Estimated by a model fitted to DFT

When P6₃mc cadmium sulfide (11-20)/Pnnm osmium diantimonide (010) is calculated with ML-predicted r²SCAN+rVV10, the work of interfacial separation is 0.65 J/m2.
When Fm-3m dirhodium phosphide (111)/Fm-3m zirconium nitride (100) is calculated with ML-predicted r²SCAN+rVV10, the work of interfacial separation is 2.63 J/m2.
We ran ML-predicted r²SCAN+rVV10 on F-43m cadmium sulfide (110)/P3₂21 silica (10-11) and found that its work of interfacial separation is 1.37 J/m2.
We ran ML-predicted r²SCAN+rVV10 on P2₁/m Nb₂Se₃ (10-1)/I4/mcm pentatungsten trisilicide (101) and found that its work of interfacial separation is 1.62 J/m2.
When SrO-terminated strontium titanate (001) with a titanium (0001) overlayer is calculated with ML-predicted r²SCAN+rVV10 (remark: this method failed a lab check: a work of adhesion's change between two substrates), the work of separation (WoS) is 1.62 J/m2.
We ran ML-predicted r²SCAN+rVV10 on Fm-3m NiSi2(111) on Cmcm La3TaO7(110) (remark: this method failed a lab check: work of separation) and found that its work of interfacial separation is 1.56 J/m2.
When Pm-3n V₃Ge (110)/P4/mmm iron platinum (101) is calculated with ML-predicted r²SCAN+rVV10, the work of interfacial separation is 4.37 J/m2.
When Fm-3m diiridium phosphide (110)/Pnma gadolinium scandate (100) is calculated with ML-predicted r²SCAN+rVV10 (remark: this method failed a lab check: work of separation), the work of interfacial separation is 1.91 J/m2.
We ran ML-predicted r²SCAN+rVV10 on I4/mmm Gd₂BiO₂ (101)/P4/mmm MnIr (110) and found that its work of interfacial separation is 2.19 J/m2.
When Pm-3m TiTc (111)/Cmcm niobium monoboride (001) is calculated with ML-predicted r²SCAN+rVV10, the work of interfacial separation is 4.8 J/m2.
When P-3m1 SrMg₂Bi₂ (0001)/P-3m1 lanthanum oxyselenide (0001) is calculated with ML-predicted r²SCAN+rVV10, the work of interfacial separation is 0.92 J/m2.
When Fm-3m hafnium carbide (100)/Pm-3m HoRh (111) is calculated with ML-predicted r²SCAN+rVV10, the work of interfacial separation is 2.84 J/m2.
We ran ML-predicted r²SCAN+rVV10 on P2₁/c Pt₅Se₄ (001)/I4/mmm indium (101) and found that its work of interfacial separation is 1.34 J/m2.
We ran ML-predicted r²SCAN+rVV10 on Pm-3n Mo₃Ga (100)/R-3 barium hexafluorostannate (01-12) (remark: this method failed a lab check: work of separation) and found that its work of interfacial separation is 0.92 J/m2.
We ran ML-predicted r²SCAN+rVV10 on P2₁/m hafnium triselenide (001)/P4/nmm lanthanum copper oxysulfide (001) and found that its work of interfacial separation is 0.68 J/m2.
When P4/mmm CoPt (001)/Im-3m iron (110) is calculated with ML-predicted r²SCAN+rVV10, the work of interfacial separation is 5.17 J/m2.